# Machine-learning estimates for materials that may not exist

RuSe(SSe₄) (space group C2/c) by ML-r²SCAN -> E_ZPE 33 meV/atom
Sc₂Pt₃Al₉ (space group Cm) by ML-r²SCAN -> electronic DOS g(E_F) 0.26 per eV per atom
Fm-3m SrS(100) on Amm2 BaTiO3(100) by ML-r2SCAN+rVV10 -> interface dipole potential -0.6 eV
RhPd₂ZnGe₂ (space group Pmc2₁) by ML-r²SCAN -> ΔH_f (incl. SOC) -0.5 eV/atom